Estimates for ideal, clean interfaces

| Compound | Functional | Remark | Work of separation W$_{sep}$ [J/m2] |
|---|---|---|---|
| Po (100) on a W$_5$Si$_3$ (100) substrate | ML-estimated r2SCAN+rVV10 | - | 1.44 |
| Sb (0001) on top of TaN (110) (rock salt type) | ML-estimated r2SCAN+rVV10 | this method has passed no lab check, and failed one on pairs that react | 1.54 |
| Rh (111) on top of SiC (11−20) (4H type) | ML-estimated r2SCAN+rVV10 | this method failed its lab check | 3.84 |
| cubic CdS (110) on a BaZnO$_2$ (10-10) substrate | ML-estimated r2SCAN+rVV10 | - | 1.19 |
| Pm-3m FeRh(110) on Fm-3m Mg2Si(110) | ML-estimated r2SCAN+rVV10 | this method failed a lab check: work of separation | 2.48 |
| Nb$_3$Te$_4$ (10-10) on a Cs$_2$S (100) substrate | ML-estimated r2SCAN+rVV10 | this method failed a lab check: work of separation | 1.07 |
| Ir (110) on a trigonal SiO$_2$ (01-11) substrate | ML-estimated r2SCAN+rVV10 | this method failed a lab check: work of separation | 1.76 |
| VFeSb (110) on a rhombohedral MoS$_2$ (0001) substrate | ML-estimated r2SCAN+rVV10 | - | 0.81 |